- LaC9 (space group C2/m): ML-PBEsol + SOC resistivity ρ at 300 K 12.5 uOhm cm